Estimates, from a fitted model

Columns: ML-estimated thermal conductivity k [W/mK]; ML-estimated volume per atom [Å³]; ML-estimated Debye temperature Θ_D [kelvins]; ML-estimated shear modulus μ [GPa]; ML-estimated bulk modulus K [GPa]
Na0.3K0.7I (space group Fm-3m) = 1.18 40.9 140 6.6 13.3
Cs₃AgSe₂ = 0.61 43.3 110 5.6 14.7
Ca0.8Ba0.2TiS3 = 0.71 20.8 340 32.8 63
monoclinic CuBiF₅ (space group C2/c) = 1.24 13.52 270 23.9 40.3
orthorhombic K₂SiP₂ (space group Ibam) = 2.41 27.1 260 11.3 24.8
Nd₂Zn₃Si₃Sb₂P₆ = 2.78 21.8 340 39.5 75
WBr₂O₈ = 1.62 15.05 230 16.5 24.6
Cr₀.₈₉Si₀.₁₁N = 9.4 8.76 770 168 269
CoRuP (space group Pnma) = 8.4 11.84 410 99 220
tetragonal LiY₀.₈₆Lu₀.₁₄F₄ (space group I4₁/a) = 4.92 11.93 410 35.6 82
CoBr3 = 1.28 26.4 150 8.9 14.9
Li₀.₄Ag₀.₆CaAs = 1.95 21.7 300 37.8 56
Sr₁.₉₄Co₀.₄₇Cu₀.₅Te₀.₉₄Pb₀.₀₆O₆ = 2.30 12.54 380 51 127
Tl₆Gd₂As₂S₉ = 0.485 25.9 160 12.7 29.5
MnCr₂GeS₅ = 1.60 17.94 330 36.3 62
Na₃MgCd₅Sb₃As₂ = 1.08 25.8 200 18.9 38.2
NaRu2Br7 = 0.90 27.5 130 7.1 15.2
Li₃ErTiCo₁₁Ir₃ = 13.5 13.05 340 67 171
Zn₀.₈Mg₀.₂Se = 4.39 23.4 270 25.0 61
monoclinic Ca₂Mg₂As₃ (space group C2/m) = 3.16 23.8 340 36.2 49.7
Pb₀.₉₈Ba₀.₀₂O = 2.35 19.80 160 16.2 24.6
Eu5Al2Sb6 (space group Pbam) = 1.28 31.5 190 23.8 41.6
Rb0.8K0.2LuW2O8 = 2.58 13.31 290 37.1 103
LiCo₂P₂ = 26.9 12.45 440 67 92
K4In3Ag3Se8 = 0.54 28.8 160 10.7 22.0
CdSn₀.₂Ge₀.₈P₂ = 6.1 22.7 330 35.5 76
Ti₀.₆₄Hf₀.₃₆B₂ = 94 9.03 930 258 249
SrYb2Ge3O10 = 3.02 13.28 410 52 120
Sc12S = 5.8 23.8 360 34.6 60
Mg₃ZnGeAs₄ = 2.23 22.4 310 30.3 55
YbHO = 3.83 11.84 340 44.4 76
NiBi₂.₈₈Sb₀.₁₂ = 9.3 25.9 150 19.3 56